Estimated by a model fitted to DFT

1. Ta₃AlC₂(0001) on Ru₅Si₃(110): ML-predicted r2SCAN+rVV10 W_sep 5.42 J/m^2
2. Lu(101̄1) on Rh₂P(111): ML-predicted r2SCAN+rVV10 W_sep 3.87 J/m^2
3. Pd₃S(001) on Ti₂GaN(0001): ML-predicted r2SCAN+rVV10 W_sep 4.54 J/m^2
4. PrPt₂(100) on Cu₂HgSiTe₄(001): ML-predicted r2SCAN+rVV10 (remark: this method failed a lab check: work of separation) W_sep 2 J/m^2